# Approximate values from a learned model for possibly hypothetical materials (not calculations)

When Ru3Sb [#63] is calculated with ML-LDA, the formation energy from the elements is 0.1 eV/atom.

When Ga3FeSb9As3S24 [Pmc21] is calculated with ML-r2SCAN+rVV10, the formation energy from the elements is -0.4 eV/atom.

We ran ML-r²SCAN on Tl2FrF7 [#65] and found that its formation energy from the elements is -2.2 eV/atom.

When AlCoKF5 [#74] is calculated with ML-r2SCAN+U, the formation energy from the elements is -3.1 eV/atom.